Estimated by a model fitted to DFT

With surrogate HSE06, we obtain for tellurium on the oxygen site beside an Al_Hf substitution in baddeleyite-type HfO2 a stabilization energy of the pair in Al_Hf(-1) + Te_O(0) → Al_Hf–Te_O(-1) of 1.7 eV. With estimated HSE06, we obtain for a complex of iron in place of one aluminum atom and interstitial iron in alpha-Al2O3 a complex binding energy with E_F at the valence band's top of -1.31 eV. Calculations on a Cl_C substitution paired with a Cl_Si substitution in 4H-SiC (P63mc) with estimated HSE06 yield a binding energy (positive if they attract) (Cl_C(0) + Cl_Si(-1) → Cl_C–Cl_Si(-1)) of 3.63 eV. Calculations on zinc at an aluminum site next to an extra, interstitial carbon atom in wurtzite AlN with ML-estimated HSE06 yield a binding energy evaluated at mid-gap of 0.75 eV. With ML-predicted HSE06, we obtain for a W atom occupying a Zr site beside Cl at an O site in monoclinic ZrO2 a fixed-charge binding energy for Cl_O(+1) + W_Zr(-1) → Cl_O–W_Zr(0) of 0.8 eV. Calculations on a complex of Mn on the Zr site and Si in place of one Hf atom in Hf0.5Zr0.5O2 in hafnia's polar orthorhombic form, with Hf and Zr in alternate (001) planes with ML-estimated HSE06 yield an energy gain upon Mn_Zr(-1) + Si_Hf(0) → Mn_Zr–Si_Hf(-1) of 0.39 eV. With ML-HSE06, we obtain for a missing nitrogen atom beside the nitrogen vacancy in β-Si3N4 a binding energy (positive if they attract) (Fermi level at mid-gap) of 1.67 eV. With ML-HSE, we obtain for a substitutional Pd atom next to the vanadium interstitial in Si a binding energy (positive if they attract) (Pd_Si(0) + vanadium_i(+2) → Pd_Si–vanadium_i(+2)) of 0.86 eV.